# A fitted model's guesses for possibly hypothetical materials

According to ML-r2SCAN meta-GGA, ErMn3Ni8Au4 (Immm) has a ħω_p (max) of 4.20 eV.
According to ML-r2SCAN meta-GGA, Ta2NbGa (P4/mmm) has a ħω_p (max) of 4.35 eV.